formula	symmetry	theory	static εr
MgGe(SO4)3	R3c	ML-r²SCAN	6.20
ordered Ti0.25Zr1.75O3	P1	ML-r²SCAN+U and HSE06	20.8
Ba6Sc2Te3O18	Pc	ML-r²SCANh	18.9
ZnTe2O7	P2_1/c	ML-r²SCAN	11.5
CaVS2	R-3m	ML-r²SCAN+U, with HSE06's ε∞	10.3
Ba2La6CuO12	P-1	ML-r²SCAN and HSE06	27.6
Ti5Co10O24	C2/m	ML-r²SCAN+U and HSE06	15.4
Zn2RhO4	P4_122	ML-r²SCAN+U and HSE06	12.6
Mg2O3	Fdd2	ML-r²SCAN	8.0
BiMnSe2I	C2/m	ML-r²SCAN+rVV10 and PBEsol+U	32.3
BiZnTe2	Pnma	ML-r²SCAN+rVV10	23.0
Sr2MnN3	P-1	ML-r²SCAN and HSE06	16.2
Ca5FeSe6O18	P-1	ML-r²SCAN+U and HSE06	8.4
Gd(HCl)(BCl4)2Cl	P2_1/m	ML-r²SCAN	5.04
CsIn9As8Te2	I-4m2	ML-HSEsol	14.4
CsCrP2O2Se5	P1	ML-r²SCAN	7.7